formula	functional	estimated energy gap of InAs0.9375Sb0.0625 [eV]
InAs0.9375Sb0.0625/In0.1875Al0.8125As interface grown on GaAs(001)	ML-HSE06+SOC	0.245